Approximate values from a learned model for real and hypothetical materials (not first-principles results):

Within ML-r2SCAN, Be21 Hf8 in #2 is found to have a bare plasma frequency ω_pl of 2.5 eV. Mo1 Nb3 V1 in #12 was studied in ML-r2SCAN, where its bare plasma frequency ω_pl equals 4.0 eV. Within ML-r2SCAN, Zr9Ga9Ag2Ir3Rh4 in Cm is found to have a bare plasma frequency ω_pl of 2.3 eV. Within ML-r²SCAN+rVV10, Ir1 Pd2 S6 in #12 is found to have a bare plasma frequency ω_pl of 2.0 eV. Within ML-r2SCAN, Bi1 Cu9 Mg2 in #194 is found to have a bare plasma frequency ω_pl of 4.7 eV. As5 Sc8 Ti1 Zn1 in #194 was studied in ML-r2SCAN, where its bare plasma frequency ω_pl equals 1.8 eV. Within ML-r²SCAN, from the Fermi surface, ZrAg in Pm-3m is found to have a ⟨ω_p⟩ of 5.0 eV. Al3 Ca2 Cu1 Pt4 in #115 was studied in ML-r2SCAN, where its bare plasma frequency ω_pl equals 4.4 eV. Within ML-r2SCAN, Al1 Fe2 Sn1 in #123 is found to have a bare plasma frequency ω_pl of 3.5 eV. Cu5Sn4 in Pmm2 was studied in ML-r²SCAN, from the Fermi surface, where its ⟨ω_p⟩ equals 6.5 eV. Ca2 Ge1 Pt2 in #15 was studied in ML-r2SCAN, where its bare plasma frequency ω_pl equals 3.1 eV. Within ML-r2SCAN, Ge1 Pd6 Y12 in #204 is found to have a bare plasma frequency ω_pl of 1.5 eV. B1 Cd5 in #65 was studied in ML-r2SCAN, where its bare plasma frequency ω_pl equals 6.4 eV. Cu2IrO4 in P-1 was studied in ML-r2SCAN, where its bare plasma frequency ω_pl equals 1.1 eV. Within ML-r2SCAN, Hf5VRu4 in P4/mmm is found to have a plasma energy ħω_p (r2SCAN) of 2.8 eV. Within ML-r2SCAN, Ag1 Al1 V4 in #15 is found to have a bare plasma frequency ω_pl of 2.1 eV. Mn1 Ni6 Zn5 in #71 was studied in ML-r2SCAN, where its bare plasma frequency ω_pl equals 4.6 eV. Within ML-r2SCAN, B2 Co5 Zr1 in #71 is found to have a bare plasma frequency ω_pl of 3.4 eV. Within ML-r2SCAN, Ni1 P1 S1 in #198 is found to have a bare plasma frequency ω_pl of 2.9 eV. Y3ScAl8 in P3m1 was studied in ML-r2SCAN, where its bare plasma frequency ω_pl equals 3.6 eV. Within ML-r2SCAN, CaAgSn in P-3m1 is found to have a bare plasma frequency ω_pl of 3.6 eV. Within ML-r2SCAN, La2Au3ZnGe4 in P-4m2 is found to have a bare plasma frequency ω_pl of 3.7 eV. B6 In3 Pr3 Rh5 Ru9 in #123 was studied in ML-r2SCAN, where its bare plasma frequency ω_pl equals 3.3 eV. Co4 Ge2 Ti3 in #189 was studied in ML-r2SCAN, where its bare plasma frequency ω_pl equals 2.2 eV. Al1 Hf1 Ir1 Pd1 in #216 was studied in ML-r2SCAN, where its bare plasma frequency ω_pl equals 4.8 eV. Co6 Ho1 O2 Pt1 in #139 was studied in ML-r2SCAN, where its bare plasma frequency ω_pl equals 2.7 eV. Y3FeGa3Si2 in P-62m was studied in ML-r2SCAN, where its bare plasma frequency ω_pl equals 1.2 eV. Within ML-r²SCAN+rVV10, Ni1 Te1 V1 in #164 is found to have a bare plasma frequency ω_pl of 1.6 eV. Within ML-r2SCAN, Ba1 Ca1 N4 in #187 is found to have a bare plasma frequency ω_pl of 2.6 eV. Within ML-r2SCAN, Ca1 Mn1 P2 Te1 in #119 is found to have a bare plasma frequency ω_pl of 2.8 eV. Within ML-r²SCAN+rVV10, Ga3 Ni4 Sb1 in #229 is found to have a bare plasma frequency ω_pl of 5.8 eV. Within ML-r2SCAN, Ca1 Ir6 La15 Sn15 in #107 is found to have a bare plasma frequency ω_pl of 1.7 eV.